Surrogate-model predictions

ML-predicted r2SCAN run on polar orthorhombic hafnium oxide, Niᵢ migration, 3+ charge state finished: migration barrier = 2.8 eV
ML-predicted HSE06 run on alpha-Al2O3 (R-3c), Ta on Al's site next to interstitial Mn finished: binding energy (positive if they attract) (Ta_Al(+2) + Mn_i(+1) → Ta_Al–Mn_i(+3)) = -0.34 eV
estimated HSE06 run on monoclinic zirconia, In incorporated on the Zr sublattice complexed with the H interstitial (remark: shallow levels aren't counted) finished: transition level above valence band (0/-2) = 4.27 eV
ML-predicted HSE06 run on 4H-SiC (P63mc), interstitial Co next to interstitial vanadium (V, which isn't a vacancy) finished: binding energy (positive if they attract) (between neutral defects) = 1.42 eV
ML-estimated HSE06 run on alpha-quartz silica (P3₂21, trigonal), F incorporated on the O sublattice complexed with the Li interstitial (remark: shallow levels aren't counted) finished: transition level below conduction band (0/-2) = 0.12 eV
ML-HSE06 run on β-silicon nitride, Sb incorporated on the Si sublattice complexed with Si on the N site (remark: shallow levels aren't counted) finished: transition level above valence band (+2/0) = 1.93 eV
ML-predicted HSE06 run on wurtzite gallium nitride, Fe incorporated on the Ga sublattice complexed with the O interstitial finished: binding energy (positive if they attract) (Fermi level at the valence band's top) = 0.45 eV